Neural-network predictions for real and hypothetical materials (not calculations)

[ML-r²SCAN+U] NaU₂TlB₂Cl₁₂ (P1̄): ΔEf = -1.70 eV/atom
[ML-DFT-r2SCAN] Ti₄AlCu₃Sn₂Pd₁₈ (P4/mmm): ΔEf = -0.55 eV/atom